ordered Ge0.125Si0.875 in I-42m, (1 0 0) slab / ML-r2SCAN+rVV10 / ionisation energy: 5.12 eV